These calculated values have been blurred a little, so none is exact.

Within the approximate DFT-HSE06 approximation, the ΔE_seg (GaN bulk → interface) for the Al0.25Ga0.75N/GaN(0001) heterojunction with an interfacial H interstitial (areal density 2.85 × 10¹⁴ cm⁻²) takes the value 0.01 eV.
Approximate DFT-r2SCAN activation energy of the diffusion coefficient for vacancy-mediated Zr diffusion on the Pt sublattice in Pt: about 2.03 eV.
Approximate r2SCAN+rVV10 | Ag(111) on SiC(11−20) (4H structure) (remark: this method failed its lab check) | reversible work per unit area to separate the interface into two free surfaces | about 1.7 J/m2
Property: energy of segregation from the germanium interior to the interface; system: phosphorus replacing germanium or silicon at the interface between the Ge layer and the Si0.25Ge0.75(001) substrate (areal density 1.59 × 10¹⁴ cm⁻²) (remark: the alloy is an ordered stand-in); approximate DFT-HSE06 value: -0.06 eV.
Checked the approximate r2SCAN+rVV10 with HSE06 band edges conduction band discontinuity ΔEc (positive if higher in In2Se3-tet) for a bilayer with In2Se3-tet on top of germanium monosulfide and got about -0.89 eV.
Note that the approximate PBE0 complex binding energy ((Va_Al-Va_O)[+2] from Va_Al[0] + Va_O[+2], positive = bound) for an aluminum–oxygen divacancy (Va_Al–Va_O) in sapphire (Al2O3) (remark: the host may rearrange around v_Al–v_O(+2); v_Al can rearrange into a lower defect) is 2.32 eV.
The approximate DFT-HSE06 result for the complex binding energy (neutral defects, positive = bound) of an As–C defect pair (As_Si–C_Si) in Si is -0.2 eV.
Approximate r2SCAN+rVV10 with HSE06 band edges puts the valence band discontinuity ΔEv (positive if higher in WSSe) for a bilayer with lanthanum oxybromide on top of WSSe (remark: this method failed a lab check: barrier for holes) at 2.81 eV.
Approximate DFT-HSE06 predicts the (-2/-3) thermodynamic transition level below the conduction band edge for a Hf–vacancy defect pair (Hf_Y–Va_O) in cubic O3Y2 (Ia-3, cubic) (remark: at or just beyond a band edge in HSE06) to be about -0.2 eV.
Going by approximate DFT-HSE06, the Em (3D) for K hopping between interstitial positions in TeZn (singly positive) (remark: The lowest form's or the saddle's largest moves, in the smaller cell and then in HSE06, add up to over 0.8 Å, so HSE06's value is less sure) should be 1.0 eV.
When a ZrNi contact on InAlP2(001) (remark: this method failed its lab check) is treated with approximate r2SCAN with HSE06 band edges, the electron Schottky barrier is about 1.14 eV.
System: Cu as an interstitial at the interface of In0.5Al0.5As on InP(001) (1.43×10¹⁴ per cm²); functional: approximate DFT-r2SCAN; ΔE_seg (InP bulk → interface): -0.10 eV.
Approximate HSE06+SOC valence band discontinuity ΔEv (positive if higher in Hg0.25Mg0.75S) for Hg0.25Mg0.75S/Hg0.125Mg0.875S on GaAs(001): about 0.0 eV.
With the approximate r2SCAN (VASP, relaxed) functional, the segregation energy relative to the bulk for P for Si in plane 4 (site 2, with 4 Si as neighbours) at a contact of amorphous Co0.50Si0.50 on Si, sample 1 works out to -0.48 eV.
The approximate DFT-HSE06 functional places the complex binding energy (neutral defects, positive = bound) for Mg on In's site next to interstitial H in zinc-blende InP (F-43m) at 2.23 eV.
For a solid solution of carbon in palladium at a temperature of 900 K, the approximate DFT-r2SCAN E_seg,min is about -0.1 eV.
The approximate r2SCAN with HSE06 band edges data give the hole Schottky barrier for a vanadium nitride contact on InAlP2(110) (remark: this method failed a lab check: a barrier's change between two contacts on one III–V crystal; this method failed a lab check: a barrier's change between two nitrides or other such compounds on Si or Ge) as 0.72 eV.
